Predictions of a model fitted to DFT for materials that may not exist

According to ML-r²SCAN, LiLuRh₄O₈ (F4̄3m) has an estimated energy band gap of 1.26 eV.

At the ML-r²SCAN level, Sr₆Sb₃O (Cmc2₁) shows a bulk modulus K of 29.8 GPa.